Approximate values: calculated results with some random noise added.

The segregation energy with respect to a bulk site that approximate HSE06 with spin–orbit coupling (Ansatz) assigns to Si0.5Ge0.5 contacted by amorphous Ti0.50(Si,Ge)0.50 with arsenic substituted for germanium at site 17 of the film (adjacent to 5 Ti, 1 Ge and 3 Si, wide sample 3) is -1.52 eV.
Q: What is the approximate r²SCAN upper limit on E_mig for 3D diffusion for vacancy-assisted diffusion of substitutional arsenic on silicon sites in C54 TiSi2 (Fddd)? A: 0.67 eV.
Here the (2+/0) CTL above the VBM for magnesium at the hafnium position complexed with sulfur at the oxygen position (Mg_Hf–S_O) in monoclinic HfO2 (P21/c) is given by approximate HSE as about 2.99 eV.
Question: For the P_Si defect with 1 Ti and 4 Si in its coordination shell at site 5 in plane 1 of the Si/a-Ti0.50Si0.50 junction (wide sample 6), what is the shift in the Schottky barrier for electrons in approximate r²SCAN (VASP, unrelaxed)? Answer: about -0.04 eV.
For interstitial platinum diffusion in ordered ferroelectric Hf0.5Zr0.5O2 (Pc, +2 charge state), the upper limit on E_mig for 3D diffusion expected from approximate r²SCAN is about 3.7 eV.
Estimated vacancy formation energy for Ga migration by the vacancy mechanism in Nb (Im-3m, bcc, on Nb's site, paired with a vacancy of Nb) (approximate r²SCAN): about 2.98 eV.
Based on approximate r²SCAN, the minimum segregation energy for S dissolved in Al at 600 K is estimated at -1.50 eV.
The approximate r²SCAN energy difference ΔE (Ga site in the bulk-like region of In0.5Ga0.5P minus main interfacial site) for Be substituting for Ga or In at the In0.5Ga0.5P/GaAs(001) interface (1.56×10¹⁴ cm⁻²) is about 0.2 eV.
For a Σ5(310) grain boundary in Cu with O in hole 1 and O in hole 2 and O in hole 3, the ΔE_seg per defect at the approximate r²SCAN level of theory is about -1.0 eV.
